Estimates for ideal, clean interfaces

| compound | functional | remark | work of separation [J/m²] |
|---|---|---|---|
| cubic BaMoO₃(110)/orthorhombic Sr₂SnS₄(100) interface | surrogate r2SCAN+rVV10 | this method failed a lab check: work of separation | 1.02 |
| F-43m Li2AgSb(100) on Ibam Ba2ZnAs2(010) | surrogate r2SCAN+rVV10 | - | 1.04 |
| cubic YRh₂(100)/tetragonal Zr₂Si(101) interface | surrogate r2SCAN+rVV10 | - | 4.23 |
| cubic Nb₃Sn(111)/trigonal Nd₂O₃(0001) interface | surrogate r2SCAN+rVV10 | this method failed a lab check: work of separation | 1.95 |
| tetragonal PtS(101)/tetragonal RbAlF₄(001) interface | surrogate r2SCAN+rVV10 | - | 0.14 |
| Pd(001)/BaF₂(110) interface | surrogate r2SCAN+rVV10 | this method failed a lab check: a work of adhesion's change between two substrates | 0.54 |
| Pm-3m HoMg(100) on Fd-3m SrPd2(100) | surrogate r2SCAN+rVV10 | - | 2.9 |
| orthorhombic Zr₃AlN(021)/tetragonal Cu₂CdSiTe₄(001) interface | surrogate r2SCAN+rVV10 | this method failed a lab check: work of separation | 1.97 |
| cubic Ar(110)/rhombohedral RbTmO₂(101̄4) interface | surrogate r2SCAN+rVV10 | - | 0.13 |
| tetragonal TiGa₃(112)/cubic ScS(100) interface | surrogate r2SCAN+rVV10 | - | 1.72 |
| rhombohedral Ga₂O₃(0001)/cubic InAs(110) interface | surrogate r2SCAN+rVV10 | - | 0.79 |
| cubic Pt(100)/hexagonal TaGe₂(101̄0) interface | surrogate r2SCAN+rVV10 | - | 4.36 |
| Imma BaAg2(011) on C2/m Ga2O3(100) | surrogate r2SCAN+rVV10 | this method failed a lab check: work of separation | 0.85 |
| cubic MgO(100)/orthorhombic OsSb₂(101) interface | surrogate r2SCAN+rVV10 | - | 0.64 |
| tetragonal NbP(101)/tetragonal Mo₂N(001) interface | surrogate r2SCAN+rVV10 | - | 3.44 |
| cubic HoHg(100)/trigonal SrSb₂O₆(101̄2) interface | surrogate r2SCAN+rVV10 | this method failed a lab check: work of separation | 3.73 |
| Fm-3m Ni(110) on P21/c Co2Al9(001) | surrogate r2SCAN+rVV10 | - | 4.59 |
| cubic ZnSe(110)/monoclinic TiS₃(101̄) interface | surrogate r2SCAN+rVV10 | - | 0.27 |
| tetragonal TiAl(001)/tetragonal Hf₃Te₂(001) interface | surrogate r2SCAN+rVV10 | - | 1.82 |
| cubic Bi₄Si₃O₁₂(110)/cubic K₂S(110) interface | surrogate r2SCAN+rVV10 | - | 0.95 |
| rhombohedral MgCN₂(011̄2)/trigonal BaMg₂Bi₂(101̄1) interface | surrogate r2SCAN+rVV10 | - | 0.51 |
| cubic Li₃Sb(111)/tetragonal Pr₂O₂Te(101) interface | surrogate r2SCAN+rVV10 | - | 0.92 |
| Pm-3m TiTc(111) on R-3c InF3(01-12) | surrogate r2SCAN+rVV10 | this method failed a lab check: work of separation | 2.34 |
| cubic Ti₃AlC(110)/tetragonal Sn(110) interface | surrogate r2SCAN+rVV10 | - | 3.68 |
| hexagonal AlB₂(0001)/cubic Pt(110) interface | surrogate r2SCAN+rVV10 | - | 5.87 |
| hexagonal LaCu₂(0001)/hexagonal Os(101̄0) interface | surrogate r2SCAN+rVV10 | - | 3.86 |
| tetragonal Mo₂N(100)/hexagonal Ho(101̄0) interface | surrogate r2SCAN+rVV10 | - | 3.36 |
| rhombohedral LaCuO₂(011̄2)/orthorhombic FeAs₂(101) interface | surrogate r2SCAN+rVV10 | - | 0.94 |
| R-3m TlSbTe2(0001) on P63/mmc BN(0001) | surrogate r2SCAN+rVV10 | - | 0.22 |
| orthorhombic ScGe(010)/cubic CaF₂(110) interface | surrogate r2SCAN+rVV10 | this method failed a lab check: work of separation | 1.01 |
| tetragonal MoO₂(001)/cubic Rb₃AuO(100) interface | surrogate r2SCAN+rVV10 | this method failed a lab check: work of separation | 1 |
| orthorhombic Nb₂C(011)/orthorhombic CaSnO₃(010) interface | surrogate r2SCAN+rVV10 | this method failed a lab check: work of separation | 3.06 |